# ML estimates for real and hypothetical materials (not calculations)

TiP4O12 in No. 60
functional: ML-HSEsol
predicted band gap: 4.47 eV

Li16B8O21 in No. 1
functional: ML-HSE06
predicted band gap: 6.04 eV

AlVF6 in No. 148
functional: ML-HSE06
predicted band gap: 3.62 eV

Cs2NbOBr5 in No. 107
functional: ML-HSE06
predicted band gap: 2.76 eV

BaSSiO4 in No. 8
functional: ML-HSE06
predicted band gap: 4.94 eV

Ca2ThSi4Se12 in No. 125
functional: ML-HSE06
predicted band gap: 2.76 eV

BaTi5O11 in No. 139
functional: ML-evGW0
predicted band gap: 4.12 eV

Ga2SiSe6 in No. 15
functional: ML-HSE06
predicted band gap: 2.25 eV

NaMg2InTe4 in No. 121
functional: ML-HSE06
predicted band gap: 2.58 eV

Zr4NiSi4 in C2/m
functional: ML-HSE06
predicted band gap: 0.00 eV

PdAs4 in No. 188
functional: ML-HSE06
predicted band gap: 0.00 eV

V2O5 in No. 129
functional: ML-HSE06
predicted band gap: 2.39 eV